Crystal & Space group & Theory & Bulk modulus B [GPa] \\
\hline
Al1 Hg1 In1 Te4 & #82 & ML-r2SCAN+rVV10 & 30.7 \\
B12 Mo1 O3 Sc8 & #164 & ML-DFT-r2SCAN & 206 \\
Au3 Cu3 Zr10 & #123 & ML-DFT-r2SCAN & 124 \\
Ag1 Ga6 Pd1 & #25 & ML-DFT-r2SCAN & 80 \\
Be3 Ga4 La3 Si3 & #164 & ML-DFT-r2SCAN & 85 \\
C18H20Cd2F10S12 & P-1 & ML-r2SCAN+rVV10 & 13.1 \\
Al3 V1 Zr2 & #123 & ML-DFT-r2SCAN & 109 \\
C21 Ir1 O48 Ti2 & #5 & ML-DFT-r2SCAN & 20.4 \\
As4 Li1 Na3 Pt4 S8 & #1 & ML-r2SCAN+rVV10 & 42.5 \\
Ge1 Rb2 S4 Sr1 & #5 & ML-DFT-r2SCAN & 23.7 \\
Ca1 Ir5 Zr4 & #123 & ML-DFT-r2SCAN & 156 \\
Ag1 Co1 Mg14 O16 & #47 & ML-r2SCAN+U & 163 \\
RbZnSb & P4/nmm & ML-r2SCAN+rVV10 & 24.0 \\
Sc3CoRu2 & Cmmm & ML-DFT-r2SCAN & 130 \\
Pt3 Ru5 & #65 & ML-DFT-r2SCAN & 312 \\
Cd1 H12 Mg3 Na4 & #14 & ML-DFT-r2SCAN & 38.8 \\